Machine-learning estimates, not calculations

According to ML-estimated HSE06, Al on Zr's site next to Sn on Zr's site in monoclinic ZrO2 in P21/c has a stabilization energy of the pair in Al_Zr(-1) + Sn_Zr(0) → Al_Zr–Sn_Zr(-1) of 0.16 eV. At the estimated HSE06 level, the first-neighbour pair formed by the N_i defect and a single Mg atom replacing Zn in zincite (ZnO) shows a binding energy when E_F lies at the conduction band's bottom of 0.27 eV. At the estimated HSE06 level, the Sc_Zn substitutional defect and one Ga atom in place of a host Zn atom on neighbouring sites in InGaZnO4 in P2/m (an ordered alloy) shows a binding energy with pair and constituents neutral of -0.31 eV. According to ML-predicted HSE06, a complex of bromine replacing a nitrogen atom and carbon replacing a boron atom in hexagonal BN has a binding energy of the complex formed via Br_N(+1) + C_B(+1) → Br_N–C_B(+2) of 0.19 eV. At the estimated HSE06 level, Y on the Ga site beside substitutional Cd on the Ga sublattice in zinc-blende GaAs shows a binding energy associated with Cd_Ga(-1) + Y_Ga(0) → Cd_Ga–Y_Ga(-1) of -0.01 eV. At the ML-predicted HSE06 level, the O_C-Ni_i complex in 4H-SiC in P63mc shows a E_B (neutral) of 1.32 eV. According to estimated HSE06, the first-neighbour pair formed by one Sn atom in place of a host Ga atom and Zr substituting for Ga in wurtzite GaN has a pair binding energy at total charge +1 of -0.31 eV. According to ML-estimated HSE06, the nearest-neighbour pair of one Cu atom in an interstitial position and the Na interstitial in diamond cubic Si has a binding energy (positive if they attract) (Cu_i(0) + Na_i(+1) + e⁻ → Cu_i–Na_i(0)) of 0.37 eV.